Estimated by a model fitted to DFT

At the ML-HSE06 level, Ta on interstitial sites with charge 0 in GaN (wurtzite) shows a rate-limiting migration barrier of 1.27 eV. According to ML-r2SCAN, interstitial N atoms in the +3 charge state in SiC (3C) has a migration enthalpy of 2.55 eV.